Calculated results with some random noise added

zinc blende cadmium telluride, As incorporated on the Te sublattice paired with Cl incorporated on the Te sublattice | approximate HSE06 | Eb (isolated defects minus complex) for neutral defects 1.89 eV
alpha-Al2O3 (R-3c), C on O's site next to Ga on Al's site | approximate HSE06 (remark: C_O–Ga_Al(+4) may not be converged) | (+3/+4) charge transition level above the VBM 1.07 eV
HfO2 (hafnium oxide) (Pca2_1), Be diffusing interstitially, polar orthorhombic, q = +2 | approximate r2SCAN | barrier to migration in the [0 0 1] direction 0.55 eV
cubic yttrium oxide (Ia-3), Hf incorporated on the Y sublattice paired with a missing O atom | approximate HSE06 | (+2/+3) charge transition level above the VBM 3.21 eV